1. cubic ZrO₂ (110) on top of rhombohedral RbTbS₂ (10-14): ML-r2SCAN+rVV10 (remark: this method failed a lab check) interface separation energy 1.03 J/m^2
2. Mo₂TeSe₃ [Pbcm, no. 57]: ML-HSE06 high-frequency dielectric constant 12.9
3. TaScO₄ [C2/c, no. 15], Sc_Ta center, Δμ at the growth limit of lowest defect ΔHf: ML-r2SCAN with HSE06 band edges (remark: further charges may be stable) formation energy for EF in the middle of the band gap 0.11 eV
4. Mg3TeSe2 [Cc]: ML-G0W0 with spin-orbit coupling estimated band gap Eg 3.97 eV